Approximate values from a learned model for possibly hypothetical materials (not calculations):

Formula, Space group, System, Theory, Remark, Result
Ge0.59Mg0.31Sc0.1O1.64 glass, -, -, ML-DFT (r2SCAN), a learned potential made the glass, ΔEf -2.46 eV/atom
Al0.66Si0.17Ti0.17O1.67 glass, -, -, ML-r²SCAN+rVV10, a learned potential made the glass, energy of formation -3.18 eV/atom
BiY3Te6, P3m1, -, ML-r²SCAN+rVV10, -, predicted Eg 1.27 eV
amorphous As4Se64Te32, -, -, ML-r²SCAN with HSE06's shift, a learned potential made the glass; this method failed a lab check, predicted Eg (Tauc) 0.88 eV
Zn3RuI8, P63mc, Sn on Zn's site, "an ML model of the study of a defect (r²SCAN+rVV10, against HSE06's band edges)", further charges may be stable, defect formation energy at mid-gap under the most favorable growth conditions 0.54 eV
Ir(001) on Si2N2O(010), -, -, ML-r²SCAN+rVV10 with HSE06 band edges, -, φBn 4.46 eV
orthorhombic ThZr2N4, Pnma, "thorium vacancy (V_{Th}) diffusion, ion charge: 2, path: the easiest", ML-HSE06 on a learned potential's paths, -, activation energy for migration 2.39 eV
Pd(111) on corundum-type Al2O3(11−20), -, -, ML-r²SCAN+rVV10 with HSE06 band edges, -, φBn 3.81 eV
silicon yttrium oxynitride glass (Si0.73Y0.27O1.032N0.556), -, -, an ML model of a learned potential, -, mass per unit volume 3.41 g cm⁻³
monolayer MoSSe (S side down) on Ta2Se, -, -, ML-r²SCAN+rVV10, -, unrelaxed work of separation W_sep 0.37 J/m²
cubic LuSn2(110) surface, Fm-3m, -, ML-DFT (PBEsol), -, work function Φ 4.00 eV
trigonal BiCsCl4, P-3, -, ML-DFT (r2SCAN), -, formation energy from the elements -1.61 eV/atom
YZr2Rh3, P4/mmm, -, ML-PBEsol with spin–orbit coupling, -, electron-phonon resistivity at 300 K 27.2 μΩ·cm
monoclinic AuI3(100) surface, P21/m, -, ML-r²SCAN+rVV10, -, E_vac − E_VBM 6.05 eV
CrGe in contact with InGaP2(001), -, -, ML-r²SCAN with HSE06 band edges, this method failed a lab check, φBn 0.82 eV
Al0.72Mg0.28O1.36 glass, -, -, ML-r²SCAN+rVV10, a learned potential made the glass, Young's modulus 142 GPa
Ba0.5Sr0.5Zr0.5Ti0.5O3/Sr0.5Ca0.5Hf0.25Sn0.75O3 grown on BiSc0.75Lu0.25O3(001), -, -, an ML model of a dielectric-dependent hybrid with spin–orbit coupling, this method failed a lab check, conduction band step from Ba0.5Sr0.5Zr0.5Ti0.5O3 to Sr0.5Ca0.5Hf0.25Sn0.75O3 0.48 eV
monoclinic Y6SiSe5(010) surface, C2/m, -, ML-DFT (r2SCAN), -, surface energy per unit area 0.85 J/m²
Cr2W3O12, R-3, -, "ML-HSE06, on the structure from r²SCAN", -, optical dielectric constant ε∞ calculated with HSE06 3.18
Mg2Ag7ZnSb2, Cmmm, -, ML-DFT (r2SCAN), -, predicted Eg 0.00 eV
monoclinic Na2Si2H, C2/c, -, ML-DFT (r2SCAN), -, static εr 12.9
orthorhombic GeOsO4, Cmmm, -, ML-DFT (r2SCAN), -, bulk modulus B 266 GPa
trigonal RaYAs2, P-3m1, -, ML-r²SCAN+rVV10, -, formation energy from the elements -1.38 eV/atom
monoclinic Ti3SnO8, P2, -, ML-r²SCAN+U, -, electron effective mass 1.73 m_e
MnHfTe4, P2/m, (001) surface, ML-r²SCAN+rVV10, -, work function Φ 5.18 eV
Ti0.68W0.24Nb0.08O2.28 glass, -, -, ML-r²SCAN+rVV10, a learned potential made the glass, density (d) 4.68 g cm⁻³
CaAu5 on In2AsP(110), -, -, ML-DFT (r2SCAN), -, interface energy per unit area 0.15 J/m²
monoclinic SrC2O5, C2/c, -, ML-hybrid DFT (HSE06), -, clamped-ion dielectric permittivity ε(∞) 2.32
orthorhombic Sr3CdIn4B4S16, P222, boron-site beryllium (BeB), ML-hybrid DFT (HSE06), further charges may be stable, E(+1/0) - E_VBM 0.51 eV
SnH6C2P2O6, P-1, -, ML-DFT (r2SCAN), -, modulus of rigidity 11.1 GPa
tetragonal Ag16BeCd7Si8S32(101) surface, I-4, -, ML-DFT (r2SCAN), -, surface energy per unit area 0.38 J/m²
P63/mmc Ti2InN(0001) on P-3m1 SrMg2Bi2(0001), -, -, ML-r²SCAN+rVV10 with HSE06 band edges, this method failed a lab check, φBn 0.09 eV